## TaNiPdPt (space group No. 119)
ML-r2SCAN meta-GGA results
DOS(EF): 0.384 per eV per atom

## La₃Pt₄Ni₂ (space group No. 12)
ML-r2SCAN meta-GGA results
DOS(EF): 0.557 per eV per atom

## YZnGe2 (space group Cmcm)
ML-r2SCAN meta-GGA results
DOS(EF): 0.285 per eV per atom

## Ba₂Zn₅Ga₃ (space group No. 72)
ML-r2SCAN meta-GGA results
DOS(EF): 0.470 per eV per atom